Estimates, from a fitted model

compound | ML-estimated energy gap [eV]
Sr3Te4 is 1.28
Cs13TbMn2ZnTe11 is 2.41
Ba2TbInTe5 is 1.34
Cs2Si3Te2C2N6 is 3.86
Te0.48PbS0.52 is 0.35
Tl0.2Cs2.8Sb2Br9 is 2.49
Cs2ZrI0.6Br5.4 is 3.07
Ca0.98La2MnZn0.02O6 is 2.13
LiNbSe2O7 is 3.80
Ge2Os is 0.38
Pr0.88Y0.12O2 is 3.48
Hf3Tl4Se14 is 1.11
CH5N2SnO3 is 4.16
S2P2O11 is 7.89
CsYZnO3 is 4.45
Cu0.3864Ag0.0336Sb2Se3 is 0.86